Machine-learning estimates:

With ML-DFT (r2SCAN), we obtain for Ba₂HfMgO₆ (No. 225) a shear modulus of 65 GPa. Calculations on the (100) facet of α-Zr₅Si₄ with ML-DFT-PBEsol yield a surface energy of 2.13 J/m². Calculations on amorphous HfO₂ covered by crystalline NbRe with ML-DFT (r2SCAN) (remark: a learned potential made the glass; this method failed a lab check) yield an effective work function of 3.98 eV. With ML-hybrid DFT (HSE06), we obtain for RaCoOsO₆ (No. 149) an electronic permittivity of 5.34.